Approximate values from a learned model (not first-principles results)

ML-DFT (r2SCAN) gives Sr₆Hf₅ZrTe₁₈ (space group C2/m) a high-frequency dielectric constant ε∞ (r2SCAN) of 9.3. ML-DFT (r2SCAN) gives NaMgAlSeO2 (space group Cm) a high-frequency dielectric constant ε∞ (r2SCAN) of 3.32. ML-hybrid DFT (HSE06) predicts that SrCaMgSbAs (space group Cmc2₁) has an optical dielectric constant of 8.2. ML-r2SCAN and r2SCAN+rVV10 predicts that Ac₃ScO₆ (space group R-3) has an optical dielectric constant of 3.93. ML-hybrid DFT (HSE06) predicts that EuBiW₂O₉ (space group Pnma) has an optical dielectric constant of 4.38. ML-hybrid DFT (HSE06) gives Lu2Sn2O7 (space group Fd-3m) an optical dielectric constant of 3.87. ML-hybrid DFT (HSE06) gives Pb₂CoMoO₆ (space group P1) an optical dielectric constant of 6.04. ML-hybrid DFT (HSE06) gives CaBH₅ (space group P2₁/c) an optical dielectric constant of 3.25.